Machine-learning estimates (not simulated directly)

crystal  symmetry  method  phonon free energy Fph(600 K) [meV/atom]
Ba3SrCd4F16  Cm  ML-r²SCAN  -136
spinel Y2MgTe4  -  ML-r²SCAN  -214